# Approximate values from a learned model for materials that may not exist (not simulated directly)

Formula & Space group & Method & Poisson's ratio ν \\
\hline
Y3Ti2PtO9 & P-3m1 & ML-r²SCAN+U & 0.351 \\